According to ML-r²SCAN, the (111) surface of orthorhombic Sn₂Al₃Be₃Ti₆Zr₃ [Amm2] has a γ_surf of 1.94 J m-2.
According to ML-r2SCAN+rVV10, a neutral vacancy on the sulfur sublattice (V(S)) in monoclinic ordered Cs₂Te₀.₅S₂.₅ [P2₁/m] (in the sulfur-rich limit) has a defect formation energy of 0.57 eV.
According to ML-r2SCAN+rVV10 with HSE06 band edges, the CaSnO₃(100) (Pnma)/SnO(001) (P4/nmm) heterojunction has a VBM of CaSnO₃ relative to SnO of -3.34 eV.
According to ML-r2SCAN+rVV10, the (221) surface of monoclinic Sn₂Cs₂Se₂S [C2/m] has a γ_surf of 0.25 J m-2.
According to ML-r2SCAN+rVV10, Fd-3m Ca2Nb2O7(110) on F-43m BAs(110) (remark: this method failed a lab check) has an interfacial work of separation of 0.74 J m-2.
According to ML-r²SCAN, monoclinic TiCaGeO₅ [P2₁/c] (remark: without LO-TO splitting) has a highest phonon wavenumber at q = 0 (without LO–TO splitting) of 884 cm-1.
According to ML-r2SCAN+rVV10, triclinic In₄KSb₃Br₁₁ [P1] has an effective mass of a hole (m*h) of 3.3 m_e.
At the ML-GGA-PBEsol level, tetragonal Mn₂ScGe₂ [I4/mmm] shows an electrical resistivity at 300 K of 78 μΩ-cm.
According to ML-r²SCAN, (Mg,Ta)Ox-inserted amorphous SiO₂/HfO₂ (inserted cations: 75% Mg, 25% Ta) (remark: a learned potential made the glass; this method failed a lab check; the HfO2 is largely crystalline) has a shift in threshold voltage of -0.256 V.
At the ML-r2SCAN with HSE06 band edges level, a vacancy on the indium sublattice (V(In)) in monoclinic MgIn₂S₄ [C2/m] (at the chemical potential limit most favorable to the defect) (remark: further charges may be stable) shows a formation energy ΔEf with the Fermi level at the center of the bandgap of 2.02 eV.
According to ML-r²SCAN, a neutral In vacancy in Gd3Zn2In3 [P-62m] (In-rich) has a defect formation energy of 1.82 eV.
At the ML-r2SCAN+rVV10 with HSE06 band edges level, the KMgF₃(110) (Pm-3m)/CuAlS₂(110) (I-42d) heterojunction, fit 2 shows a VBM of KMgF₃ relative to CuAlS₂ of -5.64 eV.